Learned estimates of DFT results for real and hypothetical materials (not first-principles results).

With ML-r2SCAN+rVV10, we obtain for orthorhombic CrTe2 (Pmn2_1, orthorhombic) an average linear thermal expansion coefficient at 300 K of 13 ×10⁻⁶ K⁻¹.

With ML-r2SCAN+rVV10, quasi-harmonic to first order, we obtain for orthorhombic Ca2MgBi2 (Ibam, orthorhombic) a mean linear thermal expansion coefficient at 300 K from r2SCAN of 16 ×10⁻⁶ K⁻¹.

With ML-r2SCAN, quasi-harmonic to first order, we obtain for tetragonal Ru2Ge3 (P4/mmm, tetragonal) a mean linear thermal expansion coefficient at 300 K from r2SCAN of 10 ×10⁻⁶ K⁻¹.

With ML-r2SCAN, we obtain for monoclinic Lu2SiGeO7 (C2, monoclinic) an average linear thermal expansion coefficient at 300 K of 3 ×10⁻⁶ K⁻¹.

Calculations on tetragonal Zn3BeSe4 (P4_2/n, tetragonal) with ML-r2SCAN+rVV10, quasi-harmonic to first order yield a mean linear thermal expansion coefficient at 300 K from r2SCAN of 8 ×10⁻⁶ K⁻¹.

With ML-r2SCAN, quasi-harmonic to first order, we obtain for orthorhombic Co2Ni (Pnma, orthorhombic) a mean linear thermal expansion coefficient at 300 K from r2SCAN of 12 ×10⁻⁶ K⁻¹.

With ML-r2SCAN, we obtain for triclinic Bi6S4IBrO4 (P1, triclinic) an average linear thermal expansion coefficient at 300 K of 16 ×10⁻⁶ K⁻¹.

Calculations on tetragonal Ca4ScMg5 (P4/mmm, tetragonal) with ML-r2SCAN, quasi-harmonic to first order yield a mean linear thermal expansion coefficient at 300 K from r2SCAN of 19 ×10⁻⁶ K⁻¹.

With ML-r2SCAN, we obtain for monoclinic Sr2PdCu (P2_1/m, monoclinic) an average linear thermal expansion coefficient at 300 K of 17 ×10⁻⁶ K⁻¹.

Calculations on monoclinic ScTi5ReN6 (Cm, monoclinic) with ML-r2SCAN, quasi-harmonic to first order yield a mean linear thermal expansion coefficient at 300 K from r2SCAN of 7 ×10⁻⁶ K⁻¹.

With ML-r2SCAN+rVV10, quasi-harmonic to first order, we obtain for trigonal Sr3MgBe5As6 (P31m, trigonal) a mean linear thermal expansion coefficient at 300 K from r2SCAN of 12 ×10⁻⁶ K⁻¹.

Calculations on cubic In2Zn3Zr (F-43m, cubic) with ML-r2SCAN, quasi-harmonic to first order yield a mean linear thermal expansion coefficient at 300 K from r2SCAN of 17 ×10⁻⁶ K⁻¹.